VNbMo6 (space group Cmmm) by ML-DFT (r2SCAN) => v_t 3.4 km/s
Ba4SiP (space group P4/mmm) by ML-DFT (r2SCAN) => v_t 1.7 km/s
BaInAuSb2 (space group Cm) by ML-r2SCAN+rVV10 => v_t 1.5 km/s
MnCu3Ge5Pt7 (space group I4/mmm) by ML-DFT (r2SCAN) => v_t 1.8 km/s
Ca2Ni3Ir (space group R-3m) by ML-DFT (r2SCAN) => v_t 2.6 km/s
TlAgO(SeO4) (space group R3m) by ML-DFT (r2SCAN) => v_t 1.4 km/s
Ti4In2N (space group I4/mmm) by ML-DFT (r2SCAN) => v_t 2.9 km/s
YMo3 (space group R-3m) by ML-DFT (r2SCAN) => v_t 2.4 km/s